* Be2GaSnSiN5 (011) surface [C222]: ML-DFT (r2SCAN) E_surf 2.08 J/m^2